Crystal; Symmetry; Case; Functional; Remark; Result
rhombohedral MoS2(0001)/cubic Pd13Te3(111) stack; -; -; ML-r²SCAN+rVV10; this method failed a lab check; work of separation (WoS) 1.26 J/m²
ordered Mg0.5Hg0.5Se; Pmc2_1, no. 26; interstitial Se diffusion, path: the easiest; ML-r²SCAN+rVV10 on a learned potential's paths; -; migration energy barrier 0.31 eV
N2PrTi; R-3m, no. 166; -; ML-r2SCAN; 4f levels left out; predicted bandgap 0.00 eV
Bi2F9Tl3V; P-3m1, no. 164; -; ML-r²SCAN+U; -; average electron effective mass 0.57 m_e
hexagonal Re(0001) deposited on tetragonal SnO2(110), lattice match 3; -; -; ML-r²SCAN+rVV10 with HSE06 band edges; this method failed a lab check; E_c − E_F at the interface -0.25 eV
PbHf/a-HfSiO4; -; -; ML-r2SCAN; a learned potential made the glass; unrelaxed W_sep 0.55 J/m²
AsCs4S5; C2/m, no. 12; S/Cs site exchange, charge: 0; ML-r2SCAN; -; site-exchange energy for two neighboring atoms 2.73 eV
cubic Mo(110)/hexagonal Re(0001) stack; -; -; ML-r²SCAN+rVV10; this method failed a lab check; work of separation (WoS) 6.00 J/m²
a-Zr0.63Al0.27Cu0.03N0.07; -; -; ML-r2SCAN; a learned potential made the glass; formation energy per atom -0.40 eV per atom
Bi3Li; Pmmm, no. 47; -; ML-r2SCAN; -; unscreened plasma frequency 6.95 eV
AuIr4Pd5; P4/mmm, no. 123; -; ML-r2SCAN; -; unscreened plasma frequency 5.93 eV
YScIn; P63/mmc; -; ML-r2SCAN; -; predicted bandgap 0.00 eV
C3O12Sb4; I-43d, no. 220; C/Sb site exchange, charge: 0; ML-r2SCAN; -; site-exchange energy for two neighboring atoms 3.67 eV
Ba4KO5Rb; P2/m, no. 10; Li_i; ML-HSE06; further charges may be stable; (0/+) charge transition level above the VBM 3.25 eV
Fe/a-HfO2; -; -; ML-r2SCAN; "a learned potential made the glass; this method failed a lab check"; effective work function (EWF) 4.17 eV
CeMn2O4Br; P-1; -; ML-r²SCAN+U; without LO-TO splitting; ω_max(Γ) 612 cm^-1